Surrogate-model predictions

{"formula": "baddeleyite-type HfO2", "case": "P_Hf-Sn_Hf pair", "xc": "surrogate HSE06", "complex binding energy (neutral defects, energy cost of separating the pair) [eV]": 0.21}
{"formula": "SiC", "sg": "P63mc", "case": "Cu migration by the interstitial mechanism, 4H, charge +2", "xc": "surrogate r²SCAN", "migration barrier [eV]": 1.76}
{"formula": "monoclinic ZrO2", "sg": "No. 14", "case": "Al_Zr-Ta_Zr pair", "xc": "ML-estimated HSE06", "remark": "shallow levels aren't counted", "E(1+/0) - E_VBM [eV]": 0.71}
{"formula": "theta-Al2O3", "case": "V_Al-V_Al pair", "xc": "estimated HSE06", "remark": "shallow levels aren't counted", "E(2-/3-) - E_VBM [eV]": 2.31}